Machine-learning estimates, not calculations

{"formula": "monoclinic HfO2", "case": "Ti_{Hf}-H_{i} associate", "xc": "estimated HSE06", "remark": "shallow levels aren't counted", "E(-2/0) - E_VBM [eV]": 4.39}